# Output of a DFT surrogate

We ran ML-r2SCAN+rVV10 on amorphous Al29Ag27Ge22Ga22 oxide (remark: a learned potential made the glass) and found that its mass density ρm is 4.88 g cm⁻³. When a stack with a mixed oxide of tantalum (75%) and lanthanum (25%) between amorphous SiO2 and amorphous HfO2 is calculated with ML-DFT (r2SCAN) (remark: a learned potential made the glass; this method failed a lab check; the HfO2 is largely crystalline), the threshold voltage shift ΔVth is -0.264 V. We ran ML-DFT (r2SCAN) on a (100)-oriented AgLaF4 surface in #62 (from the bulk band edges) and found that its ionisation energy is 5.98 eV. We ran ML-DFT (r2SCAN) on Sn9S8 in #29 (at 300 K) and found that its lattice contribution to thermal conductivity in the isotopically pure limit is 0.85 W/(m·K). When SrGa4BiAs2 in #123 is calculated with ML-DFT (r2SCAN), the plasma frequency is 4.41 eV. When Pd(001)/Ti-terminated TiB2(0001) (aluminium diboride structure) is calculated with ML-r2SCAN+rVV10 (remark: this method failed a lab check), the W_sep is 5.81 J/m^2. When Bi(0001)/N-terminated Ti3AlN(111) (antiperovskite structure) is calculated with ML-r2SCAN+rVV10 (remark: this method failed a lab check), the W_sep is 0.93 J/m^2. We ran ML-DFT (r2SCAN) on ZrGa3Al2 in #164 and found that its plasma frequency is 5.62 eV.